# Predictions of a model fitted to DFT for materials that may not exist (not first-principles results)

ML-r2SCAN gives tetragonal Mg3 Pd1 Pt12 in P4/mmm, no. 123 a unscreened plasma energy of free electrons of 4.92 eV.